Output of a DFT surrogate (not first-principles results).

When BiGaV2O8 in P-3m1 is calculated with ML-DFT-r2SCAN, the r2SCAN gap without the coupling is 3.08 eV.
We ran ML-DFT-r2SCAN on SbHI4 in C2/m, monoclinic and found that its r2SCAN gap without the coupling is 1.74 eV.
When KGeNF2 in P21/m, monoclinic is calculated with ML-DFT-r2SCAN, the r2SCAN gap without the coupling is 3.67 eV.
When C12H10Te2N4Mg in C2/c is calculated with ML-DFT-r2SCAN, the r2SCAN gap without the coupling is 1.93 eV.